formula & symmetry & system & method & remark & result \\
\hline
NaAsO3NH3 & P63 & Va_H & ML-r²SCAN with HSE06 band edges & further charges may be stable & charge-state transition level (+1/0) referenced to the VBM 1.69 eV \\
cubic KAsF$_{6}$ & Fm$\bar{3}$m, cubic & - & ML-r²SCAN+rVV10 & - & estimated E$_{gap}$ 6.63 eV \\